TlSi2S4 (Imm2) was studied in ML-r²SCAN, where its predicted slope of the minimum direct gap vs. ln(V/V0) equals 0.8 eV.
Within ML-r²SCAN, EuAlH5 (P21/c) is found to have a binding energy E_pol of a hole polaron of 160 meV.
Within ML-r²SCAN, Ba5Co30As12C8 (P4/mbm) is found to have an interband contribution to ε2 at 5 eV of 7.7.
LaAs26MnSe18S3 (R3) was studied in ML-r2SCAN+rVV10, where its highest magnetic moment on any atom equals 4 μB.